Surrogate-model predictions

{"formula": "cubic CdSe (110) on top of AgGaS2 (101)", "xc": "estimated r²SCAN+rVV10", "W_sep [J/m²]": 0.7}
{"formula": "Fm-3m Al(110) on C2/m Nb6C5(11-1)", "xc": "estimated r²SCAN+rVV10", "W_sep [J/m²]": 3}
{"formula": "I41md TaAs(001) on Pm-3m YPd3(111)", "xc": "estimated r²SCAN+rVV10", "W_sep [J/m²]": 3.6}
{"formula": "Fe2B (101) on top of cubic C (111)", "xc": "estimated r²SCAN+rVV10", "remark": "this method failed a lab check: work of separation", "W_sep [J/m²]": 4.1}
{"formula": "Ta2C (0001) on top of ZrW2 (110)", "xc": "estimated r²SCAN+rVV10", "W_sep [J/m²]": 4.9}
{"formula": "β-W (110) on top of Ir3Si (001)", "xc": "estimated r²SCAN+rVV10", "W_sep [J/m²]": 6}
{"formula": "SrCaSn (001) on top of Bi2SiO5 (110)", "xc": "estimated r²SCAN+rVV10", "W_sep [J/m²]": 1.8}
{"formula": "Be (0001) on top of CuGaO2 (01-12)", "xc": "estimated r²SCAN+rVV10", "remark": "this method failed a lab check: work of separation", "W_sep [J/m²]": 1.5}
{"formula": "Ni (111)/β-NaFeO2-type LiGaO2 (010) interface", "xc": "estimated r²SCAN+rVV10", "remark": "this method failed a lab check: a work of adhesion's change between two substrates", "W_sep [J/m²]": 1.6}
{"formula": "P2/c LuTaO4(010) on Fd-3m Si(100)", "xc": "estimated r²SCAN+rVV10", "W_sep [J/m²]": 0.9}
{"formula": "XeF2 (101) on top of cubic PbTiO3 (100)", "xc": "estimated r²SCAN+rVV10", "W_sep [J/m²]": 0.8}
{"formula": "CuPN2 (101) on top of FeGa3 (001)", "xc": "estimated r²SCAN+rVV10", "W_sep [J/m²]": 2.5}